Surrogate-model predictions

| Crystal | Functional | Remark | Result |
|---|---|---|---|
| CaWO4 (001) (scheelite type)–Hf (0001) interface | ML-r2SCAN+rVV10 | this method failed a lab check: a work of adhesion's change between two substrates | work of separation (WoS) 2.16 J/m² |
| Cmcm NbB(001) on P-4m2 InGaSb2(112) [zincblende (110)] | ML-r2SCAN+rVV10 | this method failed a lab check: work of separation | work of interfacial separation 1.99 J/m² |
| Im-3m Nb(100) on P63/mmc BaAgP(0001) | ML-r2SCAN+rVV10 | this method failed a lab check: work of separation | work of interfacial separation 0.68 J/m² |
| Ce(001) on WSi2(110) (molybdenum disilicide structure) | ML-r2SCAN+rVV10 | this method has passed no lab check, and failed one on pairs that react | work of separation (WoS) 3.08 J/m² |
| ThN (100) (Fm-3m)/Hf3Ge2 (110) (P4/mbm) junction | ML-r2SCAN+rVV10 | - | work of interfacial separation 2.47 J/m² |
| ZrS (001) (P4/nmm)/Ge4As2Te7 (0001) (R-3m) junction | ML-r2SCAN+rVV10 | this method failed a lab check: work of separation | work of interfacial separation 0.52 J/m² |
| HfS3 (001) (P21/m)/Ge2ON2 (100) (Cmc21) junction | ML-r2SCAN+rVV10 | - | work of interfacial separation 0.38 J/m² |
| Tm (0001) (P63/mmc)/Nb5N6 (0001) (P63/mcm) junction | ML-r2SCAN+rVV10 | - | work of interfacial separation 3.32 J/m² |
| Pm-3m PrCd(111) on P63/mmc Lu(0001) | ML-r2SCAN+rVV10 | - | work of interfacial separation 2.04 J/m² |
| Ce(111) on ZnTiO3(10−14) (ilmenite structure) | ML-r2SCAN+rVV10 | this method failed a lab check: a work of adhesion's change between two substrates | work of separation (WoS) 2.46 J/m² |
| Ru (10-10) (P63/mmc)/FeNi (100) (P4/mmm) junction | ML-r2SCAN+rVV10 | - | work of interfacial separation 4.83 J/m² |
| RuB2 (110) (ruthenium diboride type)–Rh (001) interface | ML-r2SCAN+rVV10 | this method has passed no lab check, and failed one on pairs that react | work of separation (WoS) 4.97 J/m² |
| YCu5 (11-21) (P6/mmm)/Fe (110) (Im-3m) junction | ML-r2SCAN+rVV10 | - | work of interfacial separation 3.52 J/m² |
| TaN (11-20) (P-6m2)/CoSi2 (111) (Fm-3m) junction | ML-r2SCAN+rVV10 | - | work of interfacial separation 3.13 J/m² |
| Mg (0001) (P63/mmc)/MoTe2 (0001) (P63/mmc) junction | ML-r2SCAN+rVV10 | this method failed a lab check: work of separation | work of interfacial separation 0.45 J/m² |
| P63/mmc Ti2GaN(0001) on C2/c BiVO4(010) | ML-r2SCAN+rVV10 | this method failed a lab check: work of separation | work of interfacial separation 4.08 J/m² |